Machine-learning estimates, not calculations

Task: estimate the surrogate r2SCAN result for F migration by the interstitial mechanism in Al2O3 (space group C2/m) (θ-phase, charge +1).
Answer: migration barrier 1.36 eV

Q: What does ML-r2SCAN give for Hf migration by the interstitial mechanism in SiC (space group F-43m) (3C, charge +2)?
A: The migration barrier is 1.78 eV.

Q: What does estimated r2SCAN give for palladium hopping between interstitial positions in HfO2 (hafnium oxide) (space group Pca2_1) (polar orthorhombic, q = +3)?
A: The migration barrier is 2.58 eV.

Task: estimate the ML-estimated r2SCAN result for tellurium hopping between interstitial positions in In2O3 (indium oxide) (space group Ia-3) (bixbyite, q = +4).
Answer: migration barrier 1.74 eV

Q: What does estimated r2SCAN give for Fe migration by the vacancy mechanism in Si (space group Fd-3m) (diamond-cubic, on Si's site, paired with a vacancy of Si, charge +3)?
A: The migration barrier is 1.71 eV.

Q: What does ML-estimated r2SCAN give for silicon-vacancy-assisted migration of silicon-site strontium in NiSi2 (nickel silicide) (space group Fm-3m) (fluorite-type)?
A: The migration barrier is 2.1 eV.

Q: What does surrogate HSE06 give for silver hopping between interstitial positions in Sc2O3 (scandium oxide) (space group Ia-3) (bixbyite, q = 0)?
A: The migration barrier is 1.05 eV.

Task: estimate the ML-r2SCAN result for titanium hopping between interstitial positions in C (space group Fd-3m) (diamond-cubic, q = +2).
Answer: migration barrier 1.43 eV

Task: estimate the ML-estimated r2SCAN result for boron hopping between interstitial positions in ZnO (zinc oxide) (space group P6_3mc) (wurtzite, q = -1).
Answer: migration barrier 1.29 eV

Q: What does ML-r2SCAN give for Mn migration by the interstitial mechanism in AlN (space group P63mc) (wurtzite, charge 0)?
A: The migration barrier is 1.27 eV.

Task: estimate the surrogate HSE06 result for oxygen-vacancy-assisted migration of oxygen-site tellurium in HfSiO4 (space group I4_1/amd) (zircon-type, q = +2).
Answer: migration barrier 3.61 eV

Q: What does ML-r2SCAN give for gallium hopping between interstitial positions in AlAs (aluminum arsenide) (space group F-43m) (zinc-blende, q = +1)?
A: The migration barrier is 1.2 eV.

Task: estimate the estimated r2SCAN result for aluminum hopping between interstitial positions in TiO2 (titanium oxide) (space group I4_1/amd) (anatase, q = +1).
Answer: migration barrier 1.41 eV

Q: What does estimated HSE06 give for oxygen-vacancy-assisted migration of oxygen-site nitrogen in SiO2 (space group P3_221) (α-quartz, q = +3)?
A: The migration barrier is 3.41 eV.

Q: What does ML-predicted r2SCAN give for iron hopping between interstitial positions in Y3Al5O12 (yttrium aluminum oxide) (space group Ia-3d) (garnet, q = +2)?
A: The migration barrier is 0.77 eV.

Task: estimate the ML-estimated r2SCAN result for tin hopping between interstitial positions in LiTaO3 (lithium tantalum oxide) (space group R3c) (rhombohedral, q = 0).
Answer: migration barrier 1.06 eV

Q: What does ML-HSE06 give for In migration by the interstitial mechanism in SrTiO3 (space group I4/mcm) (tetragonal, charge +1)?
A: The migration barrier is 1.04 eV.

Q: What does surrogate r2SCAN give for platinum hopping between interstitial positions in CaF2 (calcium fluoride) (space group Fm-3m) (fluorite-type, q = 0)?
A: The migration barrier is 1.06 eV.

Task: estimate the ML-predicted r2SCAN result for nitrogen hopping between interstitial positions in ZnTe (zinc telluride) (space group F-43m) (zinc-blende, q = -2).
Answer: migration barrier 1.02 eV

Task: estimate the ML-estimated r2SCAN result for cadmium hopping between interstitial positions in Ge (space group Fd-3m) (diamond-cubic, q = +2).
Answer: migration barrier 0.43 eV

Q: What does ML-r2SCAN give for manganese hopping between interstitial positions in GeO2 (space group P4_2/mnm) (rutile, q = +4)?
A: The migration barrier is 1.51 eV.

Task: estimate the estimated r2SCAN result for cobalt hopping between interstitial positions in CdTe (cadmium telluride) (space group F-43m) (zinc-blende, q = -1).
Answer: migration barrier 0.6 eV

Q: What does surrogate r2SCAN give for Te migration by the interstitial mechanism in GaP (space group F-43m) (zinc-blende, charge 0)?
A: The migration barrier is 0.96 eV.

Q: What does estimated r2SCAN give for tantalum hopping between interstitial positions in Si2N2O (space group Cmc2_1) (orthorhombic, q = +3)?
A: The migration barrier is 1.17 eV.